Within ML-r²SCAN+rVV10 with HSE06 band edges, rhombohedral Al₂O₃(0001) contacted by anti-ThCr2Si2-type Gd₂BiO₂(001), fit 3 (remark: this method failed a lab check; 4f levels left out) is found to have an n-type Schottky barrier of 3.40 eV.
Within ML-r²SCAN+rVV10 with HSE06 band edges, hexagonal MoSe₂(0001) contacted by hexagonal Ti₂GaC(0001) (remark: this method failed a lab check) is found to have an n-type Schottky barrier of 0.59 eV.
Within ML-r²SCAN+rVV10 with HSE06 band edges, wurtzite-stannite Cu₂HgSiSe₄(010) contacted by cubic FeCo(110) (remark: this method failed a lab check) is found to have an n-type Schottky barrier of 0.20 eV.
Within ML-r²SCAN+rVV10 with HSE06 band edges, cubic FeS₂(100) contacted by α-Ga(100) (remark: this method failed a lab check) is found to have an n-type Schottky barrier of 0.49 eV.
spinel ZnRh₂O₄(100) contacted by cubic TiN(100) was studied in ML-r²SCAN+rVV10 with HSE06 band edges (remark: this method failed a lab check), where its n-type Schottky barrier equals 1.52 eV.
Within ML-r²SCAN+rVV10 with HSE06 band edges, Pm-3m CuAu3(100) on R-3m KLaO2(10-14) (remark: this method failed a lab check) is found to have an n-type Schottky barrier of 2.59 eV.
cubic SiC₂N₄(100) contacted by hexagonal Zr(101̄0) was studied in ML-r²SCAN+rVV10 with HSE06 band edges (remark: this method failed a lab check), where its n-type Schottky barrier equals 2.45 eV.
Within ML-r²SCAN+rVV10 with HSE06 band edges, orthorhombic Ca₂SnO₄(010) contacted by hexagonal Sr(0001), fit 4 (remark: this method failed a lab check) is found to have an n-type Schottky barrier of 0.37 eV.
Within ML-r²SCAN+rVV10 with HSE06 band edges, trigonal Mg₃Sb₂(0001) contacted by cubic HfN(100) (remark: this method failed a lab check) is found to have an n-type Schottky barrier of -0.29 eV.
cubic LaAlO₃(110) contacted by hexagonal TaSi₂(101̄0) was studied in ML-r²SCAN+rVV10 with HSE06 band edges (remark: this method failed a lab check), where its n-type Schottky barrier equals 0.75 eV.
Within ML-r²SCAN+rVV10 with HSE06 band edges, orthorhombic AlO₂H(100) contacted by orthorhombic MoP₂(010), fit 2 (remark: this method failed a lab check) is found to have an n-type Schottky barrier of 4.54 eV.
Fm-3m TiN(100) on Pm-3m Na3OCl(100), fit 2 was studied in ML-r²SCAN+rVV10 with HSE06 band edges (remark: this method failed a lab check), where its n-type Schottky barrier equals 0.05 eV.
cubic NaBr(100) contacted by hexagonal HfB₂(0001) was studied in ML-r²SCAN+rVV10 with HSE06 band edges (remark: this method failed a lab check), where its n-type Schottky barrier equals 1.19 eV.
Within ML-r²SCAN+rVV10 with HSE06 band edges, I4/mcm Zr2Si(101) on P-3m1 MgAl2C2(0001) (remark: this method failed a lab check) is found to have an n-type Schottky barrier of 1.45 eV.
Within ML-r²SCAN+rVV10 with HSE06 band edges, body-centered cubic Ag₃PO₄(100) contacted by rhombohedral Bi(011̄2) (remark: this method failed a lab check) is found to have an n-type Schottky barrier of 0.46 eV.
hexagonal AlN(112̄0) contacted by body-centered cubic Na(110), fit 2 was studied in ML-r²SCAN+rVV10 with HSE06 band edges (remark: this method failed a lab check), where its n-type Schottky barrier equals 2.14 eV.
Pm-3m LaPd3(111) on R-3m Bi2Te2Se(0001) was studied in ML-r²SCAN+rVV10 with HSE06 band edges (remark: this method failed a lab check), where its n-type Schottky barrier equals -0.73 eV.
Within ML-r²SCAN+rVV10 with HSE06 band edges, rhombohedral InGaZnO₄(112̄0) contacted by hexagonal Cd(101̄0) (remark: this method failed a lab check) is found to have an n-type Schottky barrier of 0.12 eV.
Within ML-r²SCAN+rVV10 with HSE06 band edges, hexagonal CdSe(101̄0) contacted by tetragonal NbP(001) (remark: this method failed a lab check) is found to have an n-type Schottky barrier of -0.04 eV.
Within ML-r²SCAN+rVV10 with HSE06 band edges, orthorhombic PbBi₂S₄(100) contacted by face-centered cubic Au(111) (remark: this method failed a lab check) is found to have an n-type Schottky barrier of 0.06 eV.
Within ML-r²SCAN+rVV10 with HSE06 band edges, tetragonal BiOF(001) contacted by face-centered cubic Ag(110) (remark: this method failed a lab check) is found to have an n-type Schottky barrier of 0.57 eV.
Within ML-r²SCAN+rVV10 with HSE06 band edges, B1 LiF(100) contacted by hexagonal Nb₃Se₄(101̄0) (remark: this method failed a lab check) is found to have an n-type Schottky barrier of 4.78 eV.
Within ML-r²SCAN+rVV10 with HSE06 band edges, rhombohedral ZnSnF₆(011̄2) contacted by hexagonal TiB₂(0001) (remark: this method failed a lab check) is found to have an n-type Schottky barrier of 0.35 eV.
Within ML-r²SCAN+rVV10 with HSE06 band edges, Al₂AsP(100) [P4̄m2] [zincblende (110)] contacted by tetragonal Pd₄Se(100) (remark: this method failed a lab check) is found to have an n-type Schottky barrier of 0.83 eV.
cubic SnF₃(100) contacted by CrB-type NiB(010) was studied in ML-r²SCAN+rVV10 with HSE06 band edges (remark: this method failed a lab check), where its n-type Schottky barrier equals 1.29 eV.
half-Heusler TaRuSb(110) contacted by monoclinic CuAl(101̄) was studied in ML-r²SCAN+rVV10 with HSE06 band edges (remark: this method failed a lab check), where its n-type Schottky barrier equals 0.53 eV.
rhombohedral Sr₃P₂O₈(0001) contacted by B2 YbIn(111) was studied in ML-r²SCAN+rVV10 with HSE06 band edges (remark: this method failed a lab check), where its n-type Schottky barrier equals 2.02 eV.
cubic LaAlO₃(110) contacted by β-Co(111) was studied in ML-r²SCAN+rVV10 with HSE06 band edges (remark: this method failed a lab check), where its n-type Schottky barrier equals 1.06 eV.
rhombohedral MgCN₂(011̄2) contacted by hexagonal Ru(101̄0) was studied in ML-r²SCAN+rVV10 with HSE06 band edges (remark: this method failed a lab check), where its n-type Schottky barrier equals 2.35 eV.
Within ML-r²SCAN+rVV10 with HSE06 band edges, I4/mmm ZrAl3(101) on R-3m Ge4As2Te7(0001) (remark: this method failed a lab check) is found to have an n-type Schottky barrier of 0.10 eV.
rhombohedral FeBO₃(0001) contacted by rutile-type IrO₂(101) was studied in ML-r²SCAN+rVV10 with HSE06 band edges (remark: this method failed a lab check), where its n-type Schottky barrier equals 1.20 eV.
Within ML-r²SCAN+rVV10 with HSE06 band edges, TiO₂(112) [I4₁/amd] contacted by D8m W₅Si₃(101) (remark: this method failed a lab check) is found to have an n-type Schottky barrier of 0.24 eV.